# A fitted model's guesses for materials that may not exist

When Na$_{3}$FeN$_{2}$ (space group Fmmm) is calculated with ML-r2SCAN shifted to the HSE06 gap, the long-wavelength birefringence is 0.40.
We ran ML-r2SCAN shifted to the HSE06 gap on Y4Pa2GeS2O18 (space group P21/c) and found that its Δn at 589 nm is 0.076.